# ML estimates (not simulated directly)

ML-r²SCAN run on a-(P2O5)0.72(Al2O3)0.28 (remark: a learned potential made the glass) finished: total dielectric constant (electronic + ionic) = 4.53
ML-LDA run on monoclinic GaAuSeS (Cm), neutral gallium vacancy, Ga-rich finished: defect formation enthalpy ΔHf = 3.47 eV
ML-r²SCAN run on hexagonal Si5Ir3 (P63/mcm) finished: average linear thermal expansivity at T = 300 K = 6.9 ppm/°C
ML-r²SCAN run on hexagonal BaLi2BS4 (P63/mmc) finished: plasma frequency = 2.22 eV
ML-r2SCAN+rVV10 run on Os (0001)/Ta3N5 (110) (remark: this method failed a lab check) finished: work of separation W_sep = 2.45 J m-2
ML-r²SCAN run on trigonal ordered Mo3As0.75P0.25 (P-31c) finished: shear modulus = 105 GPa
ML-r²SCAN run on monoclinic Cs9Hg40Pb6 (P21/m) finished: E_f = -0.20 eV per atom
ML-r2SCAN+rVV10 run on orthorhombic SrSb2Te4 (Pbam) finished: shear modulus = 9.5 GPa
ML-r²SCAN run on triclinic KAg3Sn2F12 (P-1) finished: r2SCAN-calculated ε_inf = 2.46
ML-r²SCAN run on tetragonal TiPt5Bi (P4/mmm) finished: E_f = -0.55 eV per atom
ML-r2SCAN with HSE06 band edges run on Si (111) contacted by ReB2, with As segregation (remark: this method failed a lab check) finished: electron injection barrier = 0.32 eV
ML-r²SCAN run on hexagonal Ta3Pd2S6 (P63/mmc) finished: shear modulus = 43.5 GPa
ML-r2SCAN+rVV10 run on a-Si0.65Al0.29Y0.06O1.373N0.301 (remark: a learned potential made the glass) finished: E-modulus = 112 GPa
ML-r²SCAN run on monoclinic K7Al7Cr2Ag7C (C2/m) finished: electrical resistivity at 300 K = 67 μΩ-cm
ML-r²SCAN run on Si6AgGa5 (Pmm2) finished: predicted energy band gap = 0.00 eV
ML-r²SCAN run on Pd3C deposited on amorphous Al2O3 (remark: a learned potential made the glass) finished: unrelaxed work of adhesion = 1.04 J m-2
ML-r2SCAN+rVV10 run on a-Zr0.58Al0.42O0.876N0.609 (remark: a learned potential made the glass) finished: formation energy = -2.62 eV per atom
ML-r²SCAN run on tetragonal NpWO6 (I4/m), at 300 K finished: lattice contribution to thermal conductivity in the isotopically pure limit = 6.9 W m⁻¹ K⁻¹
ML-r2SCAN+rVV10 with HSE06 band edges run on monolayer MoS2 on TiC(100) (remark: this method failed a lab check) finished: electron injection barrier = 0.49 eV
ML-r²SCAN run on triclinic Sr2InSb2RuO11 (P-1) finished: E_f = -1.96 eV per atom
ML-r²SCAN run on hexagonal Ce3Sn2Pt3 (P6/mmm) finished: shear modulus = 35.1 GPa
ML-DD-r2SCANH with spin-orbit coupling run on LiSr2ReO6 (Fm-3m) finished: predicted energy band gap = 3.96 eV
ML-r²SCAN run on amorphous SiO2/HfO2 stack with an oxide layer whose cations are 75% aluminum and 25% neodymium (remark: a learned potential made the glass; this method failed a lab check; the HfO2 is largely crystalline) finished: Vth shift = -0.125 V
ML-r²SCAN run on ZnSe (001) contacted by HfGe finished: interface energy E_int = 0.22 J m-2
ML-r²SCAN run on orthorhombic Bi3Se4 (Cmcm), (120)-oriented surface finished: electron work function = 4.27 eV
ML-r²SCAN run on Ca3Zn2Ge4 (C2/m) finished: bulk elastic modulus = 58 GPa
ML-r2SCAN+rVV10 with HSE06 band edges run on SrCaSn (100)/GeS (100) heterostructure finished: valence-band edge of SrCaSn above that of GeS = 1.03 eV
ML-r²SCAN run on monoclinic RbNiSe (C2/m), (011)-oriented surface finished: E_surf = 0.23 J m-2
ML-r²SCAN run on rhombohedral Ba6PdAg (R-3) finished: plasma frequency = 1.73 eV
ML-r²SCAN run on trigonal Ca3Ni2Zn2As4 (P-3m1), (0001)-oriented surface finished: chlorine adsorption energy calculated with the r²SCAN functional = -1.05 eV
ML-r2SCAN+U run on monoclinic Cs3MgMn3Si2O10 (C2/c) finished: predicted energy band gap = 2.83 eV
ML-HSE06 run on orthorhombic PtAlNbO6 (Pbcn), niobium vacancy (remark: further charges may be stable) finished: E(0/+1) - E_VBM = 0.46 eV